Estimates for ideal, clean interfaces

According to ML-predicted r2SCAN+rVV10, PtTe2(0001) on top of Al(110) has a work of separation W_sep of 0.8 J m⁻².